Properties predicted by machine learning for known or invented materials (not first-principles results):

Bi(0001) on baddeleyite-type ZrO2(−111) was studied in ML-r²SCAN+rVV10 with HSE06 band edges, where its Schottky barrier height for electrons equals 1.51 eV. Zr(0001) on ZrO2(−111) (baddeleyite structure) was studied in ML-r²SCAN+rVV10 with HSE06 band edges, where its Schottky barrier height for electrons equals 1.02 eV.